Formula, Space group, Theory, Imaginary dielectric function ε2(633 nm)
MgZn3V2, C2/c, ML-r²SCAN, 29
SrPdMgSi2, I-4m2, ML-r²SCAN, 11
SrAu3Al7, I4mm, ML-r²SCAN, 20
Tb3Co2Ge3, Cmcm, ML-r²SCAN, 16
GaCu6P2Se12, P-6m2, ML-r²SCAN, 4
InAu4, I4/m, ML-r²SCAN, 12
Fe3Al4Si, Pc, ML-r²SCAN, 19
Ce3HfTa2Ir9W3, R-3m, ML-r²SCAN, 26
AlZnGa2CuTcPt4, Amm2, ML-r²SCAN, 21
LaYRu2Si4, Pm, ML-r²SCAN, 14
Sr5Ag4In, P4/mmm, ML-r²SCAN, 7
Ca3Si3B12MoRh5, P-6m2, ML-r²SCAN, 16
TiNb5, C2/m, ML-r²SCAN, 16
Mg2ZrIr4Ge, P4/mmm, ML-r²SCAN, 19
MoInZn2, P4mm, ML-r²SCAN, 21
La2In4Pt9Au9, R-3m, ML-r²SCAN, 18
Eu2UF8, I4/mmm, ML-r2SCAN+U, 0
Ti2Pt3Ga2, R-3m, ML-r²SCAN, 20
Ba3Dy5Mg4NiPd6, P-4m2, ML-r²SCAN, 13
Zr3Ru2IrGa3, P-62m, ML-r²SCAN, 16
Sc5Bi2Pt7O13, P63/mcm, ML-r²SCAN, 6
La4MgOs, F-43m, ML-r²SCAN, 20
RhZn15, P-6m2, ML-r²SCAN, 32
GaFe3C, P4/mmm, ML-r²SCAN, 18